Machine-learning estimates, not calculations

Formula  Space group  System  Method  Remark  Result
monoclinic Ga2O3  -  Ca on Ga's site next to Mg on Ga's site  ML-HSE06  shallow levels aren't counted  E_C − ε(+1/0) 3.56 eV
zinc-blende ZnSe  F-43m  substitutional Ge on the Zn site adjacent to Mo at a site normally held by Zn  surrogate HSE06  -  binding energy (positive if they attract) (between neutral defects) 0.32 eV
zinc-blende GaAs  -  Cu_Ga-F_i complex  ML-estimated HSE06  shallow levels aren't counted  transition level for -1/-2 relative to the VBM 0.78 eV
4H-SiC  -  P on the Si sublattice adjacent to Fe at an interstitial site  ML-estimated HSE06  -  pair binding energy at total charge +2 -0.49 eV
fluorite CeO2  -  N_O-Na_i pair  ML-estimated HSE06  shallow levels aren't counted  +5/+4 level, VBM-referenced 1.44 eV
ZnO  P63mc  migration of interstitial Co, wurtzite, charge +3  ML-HSE06  -  long-range migration barrier 1.1 eV
ferroelectric orthorhombic HfO2  -  one O atom in an interstitial position and La at a site normally held by Hf on neighbouring sites  estimated HSE06  -  binding energy for La_Hf(0) + O_i(+2) → La_Hf–O_i(+2) 0.88 eV
CdTe  -  vacancy-mediated Ca_Cd (V_Cd partner) with charge -2, zinc-blende  ML-estimated HSE06  -  long-range migration barrier 1.3 eV